The numbers that follow are not calculations or measurements: all are machine-learned estimates of what the specified method would give. Some random noise has been added.

Note that the ML-estimated HSE06 binding energy (separated minus paired, all defects neutral) for the Co_i defect next to substitutional Sb on the Si site in silicon is 0.36 eV.
We report the ML-estimated HSE06 incremental interstitial binding energy for the Ta_i defect added to a vacancy whose nearest neighbours include three B in germanium (remark: all defects neutral) as 5.16 eV.
Turning to Sb occupying one Ge site adjacent to one Cr atom in place of a host Ge atom in Ge (Fd-3m), the ML-estimated HSE06 pair stabilization energy (energy saved by combining two neutral defects into a neutral complex) amounts to 1.51 eV.
ML-estimated HSE06 puts the neutral complex binding energy for the nearest-neighbour configuration of an extra Hf atom between lattice sites and one Ta atom in an interstitial position in Si at about 1.75 eV.
The ML-estimated HSE06 value of the pairwise binding energy for an interstitial B atom immediately neighbouring the Cl_Si substitutional defect in Si (Fd-3m) (remark: all defects neutral) is 4.08 eV.
The short answer is that the ML-estimated HSE06 pair binding energy for Ru on a host lattice site and the C-on-Ge substitution in adjacent positions in the germanium lattice (remark: all defects neutral) is 0.5 eV.
At the ML-estimated HSE06 level, the pairwise binding energy for Al on the Ge sublattice and W occupying one Si site in adjacent positions in the SiGe lattice (remark: all defects neutral) is about -0.12 eV.
The ML-estimated HSE06 result for the total binding energy (fully separated minus clustered, neutral charge states throughout) of a single SiMgV defect in Ge is 2.1 eV.
The ML-estimated HSE06 functional places the binding energy (energy released when two neutral defects form a neutral pair) for the Se-on-Ge substitution and an extra Zn atom between lattice sites on neighbouring sites in SiGe, ordered as zinc blende (the real alloy is random) at 1.3 eV.
